(10-2) Zr₂GeSi surface (#11) | ML-DFT-r2SCAN | surface energy γ 1.58 J/m2
(010) C₁₁H₉N₅OS surface (#2) | ML-r2SCAN+rVV10 | surface energy γ 0.14 J/m2
(110) YGeS₃ surface (#14) | ML-r2SCAN+rVV10 | surface energy γ 0.61 J/m2
(110) Ta₃Ag₉MoSe₆S₉ surface (#31) | ML-DFT-r2SCAN | surface energy γ 0.17 J/m2
(110) Tl₂SnS surface (#123) | ML-DFT-r2SCAN | surface energy γ 0.17 J/m2
(301) Be₄ZrN₄ surface (#87) | ML-DFT-r2SCAN | surface energy γ 1.41 J/m2
TlCu4S3 (P4/mmm), (105) surface | ML-DFT-r2SCAN | surface energy γ 0.28 J/m2
(10-1) Ti₁₆Hf₃SeO₄₀ surface (#1) | ML-DFT-r2SCAN | surface energy γ 1.00 J/m2
NiGe3 (P-1), (001) surface | ML-DFT-r2SCAN | surface energy γ 0.82 J/m2
(11-1) Mn₁₀Fe₂As₅Ru₃ surface (#2) | ML-DFT-r2SCAN | surface energy γ 1.26 J/m2
(111) Zr₅Ga₇ surface (#25) | ML-DFT-r2SCAN | surface energy γ 1.64 J/m2
Li3MgFe4As4 (Pmm2), (101) surface | ML-DFT-r2SCAN | surface energy γ 0.74 J/m2